Estimated by a model fitted to DFT

ML-predicted HSE06 run on monoclinic HfO2, Fe on Hf's site next to Ti on Hf's site (remark: shallow levels aren't counted) finished: thermodynamic +1/0 level above the valence band = 0.72 eV